Estimated by a model fitted to DFT

ML-predicted HSE06 predicts that a nearest-neighbor pair of a Cu interstitial and F replacing an O atom in monoclinic HfO2 (remark: shallow levels aren't counted) has a +3/+2 ionization level above the VBM of 2.07 eV.

ML-estimated HSE06 gives the Mo_B-W_B pair in zinc-blende BN a complex binding energy for total charge +3 of -0.64 eV.

ML-HSE06 predicts that the first-neighbour pair formed by the P_Zr substitutional defect and N occupying one O site in monoclinic ZrO2 has a binding energy for all-neutral constituents of 3.8 eV.

estimated HSE06 predicts that a nearest-neighbor pair of W at an In site and Be at an In site in zinc-blende InP has a binding energy of the +1 complex of 0.54 eV.

ML-HSE06 predicts that C on the O sublattice with the Co_i defect as its nearest neighbour in β-Ga2O3 (remark: shallow levels aren't counted) has a +1/0 level relative to the VBM of 3.03 eV.

estimated r2SCAN predicts that In interstitial in the -1 charge state in SiC [P63mc] (4H) has a migration energy of 1.93 eV.

ML-predicted HSE06 predicts that one Ca atom in place of a host Zn atom next to the O monovacancy in wurtzite ZnO (remark: shallow levels aren't counted) has a E(+2/0) − E_VBM of 1.72 eV.

ML-estimated HSE06 gives Fe substituting for Ga paired with a Te_N substitution in wurtzite GaN a binding energy (positive if they attract) (Fe_Ga(-1) + Te_N(+1) → Fe_Ga–Te_N(0)) of 1.11 eV.

ML-estimated HSE06 gives interstitial C beside Mo substituting for Al in wurtzite AlN (remark: shallow levels aren't counted) a E(-1/-2) − E_VBM of 4.68 eV.

ML-r2SCAN predicts that the -1 state of diffusing N interstitials in GaP [F-43m] (zinc-blende) has a migration barrier of 1.52 eV.

surrogate HSE06 gives the Br_O-Li_i complex in tetragonal SrTiO3 [I4/mcm] a binding energy for Br_O(+1) + Li_i(+1) → Br_O–Li_i(+2) of -0.06 eV.

ML-estimated HSE06 gives the V_Si defect as a nearest neighbour of one C atom in an interstitial position in α-quartz SiO2 a binding energy (positive if they attract) (v_Si(-1) + C_i(0) → v_Si–C_i(-1)) of 6.3 eV.